Task: estimate the ML-DD-RSH-CAM result for a fluorine substitutional on oxygen (FO) in B2O3 [Cmc21, No. 36] (remark: further charges may be stable).
Answer: transition level ε(+/0) measured from the VBM 7.76 eV

Q: What does ML-HSE06 hybrid DFT give for Sc on Ca's site in Ba3Ca2Si2N6 [C2/c] (remark: further charges may be stable)?
A: The transition level ε(+/0) measured from the VBM is 2.48 eV.

Q: What does ML-HSE06 hybrid DFT give for a calcium substitutional on barium (CaBa) in BaAu2O4 [I41/a, No. 88] (remark: further charges may be stable)?
A: The transition level ε(+/0) measured from the VBM is 0.09 eV.

Q: What does ML-HSE06 hybrid DFT give for interstitial Se in Ra2Ca3Te2PbSe4 [P-3m1] (remark: further charges may be stable)?
A: The transition level ε(+/0) measured from the VBM is 0.19 eV.